Estimates, from a fitted model

For each compound: ML-estimated E_g [eV]; ML-estimated room-temperature thermal conductivity [W/m·K]; ML-estimated enthalpy of formation from the elements [eV atom⁻¹]; ML-estimated static dielectric constant
Zn0.05TeHg0.95 = 0.13, 1.2, -0.17, 20.5
Rb2AgScCl6 = 4.33, 0.61, -2.08, 8.9
Rb3.85K0.15Ag9Sb4S12 = 2.03, 0.28, -0.50, 13.5
Cu2Eu0.08Ba0.92SnSe4 = 1.64, 0.79, -0.86, 12.9
Li2CdSn0.7Ge0.3S4 = 2.90, 2.8, -0.99, 7.9
Ta2Mn0.5Fe0.5F12 = 3.56, 1.3, -3.21, 6.2
Cs2SiSe3 = 2.87, 0.64, -1.22, 7.0
Cs3S5F23 = 5.97, 0.9, -1.98, 5.1
Cs0.5Na0.5Cl (Fm-3m, no. 225) = 7.94, 1.0, -2.21, 6.7
Ag0.5InZn0.5Se2 = 1.26, 1.5, -0.59, 10.2
KCdSb = 0.33, 1.6, -0.46, 15.0
Ta0.17Hf0.83P0.5O1.5 = 1.41, 2.8, -2.94, 19.5
Ga0.3Al0.7F3 = 10.09, 7.9, -3.67, 5.3
yttrium sesquiselenide = 2.22, 2.6, -2.14, 14.2
BaZr0.97Fe0.03O3 = 3.75, 6.1, -3.64, 46.9
NaTl2CrRhO6 = 1.33, 2.0, -1.38, 17.9
Mg0.72Mn0.28GeN2 (Pna2_1, no. 33) = 3.16, 10, -0.66, 10.2
Eu0.86Sn0.14S = 1.47, 1.5, -2.19, 14.4
Ge0.52Sn0.48S = 1.37, 1.1, -0.46, 25.0
Cd0.84Zn0.16Te = 1.61, 2.3, -0.52, 10.2
SrTi0.9Te0.1O3 = 3.16, 4.5, -3.33, 257
ErCuN1.6O0.4 = 1.44, 4.9, -1.26, 21.9
Mg0.3Mn0.7SiN2 (Pna2_1, no. 33) = 3.64, 8, -1.14, 11.3
GaBiSeBr4 = 2.21, 0.52, -0.82, 12.0
Sr2InSbSe5 = 1.89, 0.64, -1.26, 24.1
Mg1.97Hg0.03AgInSe4 = 2.02, 1.3, -0.93, 8.2
Ba5Ta3.8V0.2O15 = 4.01, 1.6, -3.30, 29.4
SmMoN3 = 1.32, 5.9, -0.99, 29.2
YCuSe1.96O0.04 = 1.86, 1.3, -1.43, 14.1
FeAs1.82Se0.18 = 0.13, 5.3, -0.28, 32.9
Ag2Pt2IF5 = 1.72, 1.0, -1.04, 7.5
RbCu2BiBr2O3 = 1.94, 1.5, -1.15, 8.8